## Ba8As5H (space group I-4)
ML-r²SCAN+rVV10 results
ab-plane hole mass: 1.35 m_e

## C3H9AlO9 (space group R-3, no. 148)
ML-r²SCAN+rVV10 results
ab-plane hole mass: 12.0 m_e

## PdMgF6 (space group R-3, no. 148)
ML-DFT-r2SCAN results
ab-plane hole mass: 6.0 m_e

## BeSr3O4 (space group I-42m, no. 121)
ML-DFT-r2SCAN results
ab-plane hole mass: 2.27 m_e

## Pt3P2Se8 (space group P-3m1, no. 164)
ML-r²SCAN+rVV10 results
ab-plane hole mass: 1.62 m_e

## BaCdMn2O6 (space group P63/mmc)
ML-r²SCAN+U results
ab-plane hole mass: 2.16 m_e

## Sr2CaTeO6 (space group R3, no. 146)
ML-DFT-r2SCAN results
ab-plane hole mass: 4.2 m_e

## PaCs2OI5 (space group I4mm, no. 107)
ML-r²SCAN+rVV10 results
ab-plane hole mass: 1.40 m_e

## Ba6P3I2H (space group P-3m1, no. 164)
ML-r²SCAN+rVV10 results
ab-plane hole mass: 4.0 m_e

## Bi2Ba3 (space group I-42d, no. 122)
ML-r²SCAN+rVV10 results
ab-plane hole mass: 0.61 m_e

## WAlFeO6 (space group P-31c, no. 163)
ML-DFT-r2SCAN results
ab-plane hole mass: 3.2 m_e

## RuCa3CsO6 (space group R-3c, no. 167)
ML-DFT-r2SCAN results
ab-plane hole mass: 9.1 m_e

## HfY3K3S8 (space group R-3m, no. 166)
ML-r²SCAN+rVV10 results
ab-plane hole mass: 0.60 m_e

## ScRb2F5 (space group P4/mmm, no. 123)
ML-DFT-r2SCAN results
ab-plane hole mass: 8.9 m_e

## PbRb2BrCl3 (space group I4mm, no. 107)
ML-r²SCAN+rVV10 results
ab-plane hole mass: 0.271 m_e

## CaInCsF6 (space group P312, no. 149)
ML-DFT-r2SCAN results
ab-plane hole mass: 17.4 m_e

## SnInNaS4 (space group I-4, no. 82)
ML-r²SCAN+rVV10 results
ab-plane hole mass: 2.52 m_e

## MgZnSrF6 (space group P-31c, no. 163)
ML-r²SCAN+U results
ab-plane hole mass: 16.8 m_e

## ordered Ca0.5Sr0.5MnO3 (space group P63/mmc, no. 194)
ML-r²SCAN+U results
ab-plane hole mass: 1.67 m_e

## InCsCl4 (space group I41/a, no. 88)
ML-r²SCAN+rVV10 results
ab-plane hole mass: 10.2 m_e

## LiFeH2As2O6 (space group I-42d, no. 122)
ML-r²SCAN+U results
ab-plane hole mass: 5.3 m_e

## Rb3K3Se4P2 (space group P-62m)
ML-r²SCAN+rVV10 results
ab-plane hole mass: 6.5 m_e

## Ga2CaP2O7 (space group R32, no. 155)
ML-DFT-r2SCAN results
ab-plane hole mass: 5.2 m_e

## CdI2 (space group P-3m1, no. 164)
ML-r²SCAN+rVV10 results
ab-plane hole mass: 1.17 m_e

## CrSnMnO6 (space group P42nm)
ML-r²SCAN+U results
ab-plane hole mass: 3.2 m_e

## Zn2TlKF6 (space group P4/mmm, no. 123)
ML-DFT-r2SCAN results
ab-plane hole mass: 1.08 m_e

## Y2O2(TiN2) (space group P63/mmc)
ML-DFT-r2SCAN results
ab-plane hole mass: 0.90 m_e

## Ca8P5H (space group I-4, no. 82)
ML-r²SCAN+rVV10 results
ab-plane hole mass: 0.86 m_e

## FeLiSe2 (space group I-42d, no. 122)
ML-r²SCAN+rVV10 results
ab-plane hole mass: 1.19 m_e

## PbZrLa2O6 (space group R-3c, no. 167)
ML-DFT-r2SCAN results
ab-plane hole mass: 1.15 m_e

## Sc2CI2 (space group P-3m1, no. 164)
ML-r²SCAN+rVV10 results
ab-plane hole mass: 0.42 m_e

## AgScS2 (space group R-3m, no. 166)
ML-r²SCAN+rVV10 results
ab-plane hole mass: 0.65 m_e